Approximate values: calculated results with some random noise added.

In this work, the energy relative to the main interface site (in place of Si, in the interior of Si0.75Ge0.25) for C in place of Ge or Si at the interface of Si0.75Ge0.25 on Si(001) (1.69×10¹⁴ per cm²) (remark: the alloy is an ordered stand-in) at the approximate r²SCAN level is about 0.09 eV.
Note on Ge on (110) Si with C substitution for either Ge or Si at the interface (1.59×10¹⁴ per cm²): energy relative to the main interface site (in place of Si, in the second atomic layer of Si) with approximate r²SCAN is -0.02 eV.
The short answer is that the approximate r²SCAN energy relative to the main interface site (in place of Ge, in the second atomic layer of Si0.5Ge0.5) for magnesium substituted for germanium or silicon at the interface of Si0.5Ge0.5 grown on Si(111) (1.95×10¹⁴ per cm²) (remark: the alloy is an ordered stand-in) is about 0.0 eV.
The energy relative to the main interface site (in place of Si, in the interior of Si) obtained with approximate HSE06 for Ge on (111) Si with Be substitution for either Ge or Si at the interface (1.95×10¹⁴ per cm²) is 1.21 eV.
For Se in place of As at the interface of Al0.25Ga0.75As on GaAs(001) (1.56×10¹⁴ per cm²), the approximate r²SCAN energy relative to the main interface site (in place of As, in the fourth atomic layer of GaAs) is about -0.04 eV.
The energy relative to the main interface site (as an interstitial, in the interior of Si0.75Ge0.25) obtained with approximate HSE06 for Li as an interstitial at the interface of Si on Si0.75Ge0.25(001) (1.66×10¹⁴ per cm²) (remark: the alloy is an ordered stand-in) is 0.0 eV.
The energy relative to the main interface site (in place of Ga, in the interior of In0.5Ga0.5P) for B_Al, B_Ga or B_In at the In0.5Al0.5P/In0.5Ga0.5P(001) interface (1.55×10¹⁴ per cm²), according to approximate HSE06, is 0.0 eV.
Approximate r²SCAN | selenium substituted for germanium or silicon at the interface of Si0.5Ge0.5 grown on Si(111) (1.95×10¹⁴ per cm²) (remark: the alloy is an ordered stand-in) | energy relative to the main interface site (in place of Si, in the sixth atomic layer of Si) | -0.02 eV
Approximate r²SCAN predicts the energy relative to the main interface site (in place of Ge, in the third atomic layer of Ge) for substitutional Sn on the Ge site at the GaAs/Ge(001) interface (1.55×10¹⁴ per cm²) to be 0.20 eV.
The approximate r²SCAN result for the energy relative to the main interface site (in place of Si, in the interior of Si) of lead substituted for germanium or silicon at the interface of Si0.75Ge0.25 grown on Si(110) (1.19×10¹⁴ per cm²) (remark: the alloy is an ordered stand-in) is 0.02 eV.
Our approximate HSE06 estimate of the energy relative to the main interface site (in place of As, in the interior of GaAs) for Sb replacing As or P at the interface of In0.5Ga0.5P grown on GaAs(001) (1.56×10¹⁴ per cm²) is -0.02 eV.
The entry for N_Ge or N_Si at the Ge/Si0.25Ge0.75(001) heterointerface (1.59×10¹⁴ per cm²) (remark: another sort of site lies lower; the alloy is an ordered stand-in) records the approximate HSE06 energy relative to the main interface site (in place of Ge, in the second atomic layer of Si0.25Ge0.75) as about 0.0 eV.
The energy relative to the main interface site (as an interstitial, in the interior of Si) that approximate r²SCAN assigns to an interstitial sodium impurity at the film-substrate interface of Si0.5Ge0.5 on Si(111) (1.95×10¹⁴ per cm²) (remark: the alloy is an ordered stand-in) is 0.2 eV.
Approximate r²SCAN puts the energy relative to the main interface site (in place of Ge, in the interior of Si0.25Ge0.75) for Al_Ge or Al_Si at the Ge/Si0.25Ge0.75(001) heterointerface (1.59×10¹⁴ per cm²) (remark: the alloy is an ordered stand-in) at about 0.15 eV.
Going by approximate r²SCAN, the energy relative to the main interface site (in place of P, in the interior of In0.5Ga0.5P) for Se replacing As or P at the interface of In0.5Ga0.5P grown on GaAs(001) (1.56×10¹⁴ per cm²) should be about -0.02 eV.
The table lists the approximate r²SCAN energy relative to the main interface site (in place of Ge, in the second atomic layer of Ge) for substitutional Sn on Ge or Si sites at the Si0.5Ge0.5/Ge(001) interface (1.55×10¹⁴ per cm²) (remark: the alloy is an ordered stand-in) as about 0.1 eV.
